* titanium aluminum carbide 312/diamond(001) Schottky contact: ML-r2SCAN interface energy 0.84 J m⁻²
* ZrMn4P7Rh (space group Cmme): ML-r2SCAN electrical resistivity at 300 K 76 μΩ-cm
* iridium(100) (Fm3̄m) on a La₃TaO₇(001) (Cmcm) substrate, lattice match 2: ML-r²SCAN+rVV10 with HSE06 band edges (remark: this method failed a lab check) n-type SBH 2.55 eV
* rhenium(0001) coating on BaO-terminated barium zirconate (001): ML-r²SCAN+rVV10 with HSE06 band edges n-type SBH 1.52 eV
* Sc₁₂Co₃Sb₄PdRh₁₀ (space group No. 194): ML-r2SCAN formation enthalpy -0.89 eV/atom
* GaIn₃Na₄Te₈ (space group No. 36), temperature: 300: ML-r²SCAN+rVV10 average LTC at 300 K excluding isotope scattering, from r2SCAN Boltzmann transport calculations 0.49 W m⁻¹ K⁻¹
* MgAs2 (space group Pca21): ML-r2SCAN average LTC at 300 K excluding isotope scattering, from r2SCAN Boltzmann transport calculations 6.5 W m⁻¹ K⁻¹
* Cu₂CaO₃ (111) surface (space group No. 65), from the bulk band edges: ML-HSE06 ionization potential 5.62 eV
* Pd₃Ir₃AgZnMg₆Y₃ (space group No. 129): ML-r2SCAN electrical resistivity at 300 K 15.2 μΩ-cm
* SrHfS₃ (strontium hafnium sulfide) (space group No. 62), F(S) center, Δμ at the growth limit of lowest defect ΔH_f: ML-r²SCAN with HSE06 band edges (remark: further charges may be stable) midgap formation energy -0.12 eV
* GaGeP (space group No. 156), O(P) center, Δμ at the growth limit of lowest defect ΔH_f: ML-r²SCAN with HSE06 band edges (remark: further charges may be stable) midgap formation energy 2.00 eV
* CdₓMg₁₋ₓSe (x = 0.875)/GaAs₁₋ₓSbₓ (x = 0.625) heterojunction (substrate: In₀.₃₇₅Ga₀.₆₂₅As(001)): ML-HSE06+SOC (remark: this method failed a lab check) conduction band offset (GaAs₀.₃₇₅Sb₀.₆₂₅ relative to Cd₀.₈₇₅Mg₀.₁₂₅Se) 0.54 eV
* La₂SrGeI₃O₄ (space group No. 7): ML-r2SCAN high-frequency relative permittivity 4.28
* indium antimonide (111)A (F4̄3m) covered by barium titanate (100) (P4mm): ML-r²SCAN+rVV10 with HSE06 band edges valence band offset (BaTiO₃ relative to InSb) -3.13 eV
* cadmium selenide (110) (F4̄3m)/Cr₃C(011) (Pnma): ML-r²SCAN+rVV10 (remark: this method failed a lab check) work of separation per unit area 2.30 J m⁻²
* face-centered cubic rubidium (111) surface: ML-r2SCAN electron work function 2.13 eV
* InₓGa₁₋ₓAs (x = 0.3125)/ZnSe₁₋ₓTeₓ (x = 0.625) heterojunction (substrate: InP(001)): ML-HSE06+SOC (remark: this method failed a lab check) valence band offset (In₀.₃₁₂₅Ga₀.₆₈₇₅As relative to ZnSe₀.₃₇₅Te₀.₆₂₅) 0.29 eV
* Ru₂CdTiO₇ (space group No. 74), neutral V(O) center, O-rich: ML-r2SCAN formation enthalpy 3.09 eV
* amorphous Ag₀.₁₃Se₀.₈₇: ML-r²SCAN+rVV10 (remark: a learned potential made the glass) formation energy E_f 0.09 eV/atom
* monolayer PbI2 on Pt3Sn(111): ML-r²SCAN+rVV10 work of adhesion W_adh for rigid separation 0.34 J m⁻²
* potassium tantalate/sodium antimonate heterojunction (substrate: SrTiO₃(001)): an ML model of a dielectric-dependent hybrid+SOC (remark: this method failed a lab check) conduction band offset (NaSbO₃ relative to KTaO₃) -1.04 eV
* Ge12H24CdN10O10 (space group P-1): ML-r²SCAN+rVV10 formation enthalpy -0.65 eV/atom
* Al₂Cs₃P₃ (space group No. 11): ML-HSE06 high-frequency relative permittivity 5.66
* Ti2SiN4 (space group P4/m): ML-r2SCAN shear modulus 99 GPa